1L SnSe2 in contact with MoSi2(110) | ML-r2SCAN+rVV10 | energy per unit area to separate the interface into unrelaxed slabs 2.28 J m-2
1L BiOBr in contact with Cu(110) | ML-r2SCAN+rVV10 | energy per unit area to separate the interface into unrelaxed slabs 0.55 J m-2
1L ZrSe2 in contact with Co(0001) | ML-r2SCAN+rVV10 | energy per unit area to separate the interface into unrelaxed slabs 1.23 J m-2
1L Bi2Se3 in contact with Cu(100) | ML-r2SCAN+rVV10 | energy per unit area to separate the interface into unrelaxed slabs 1.52 J m-2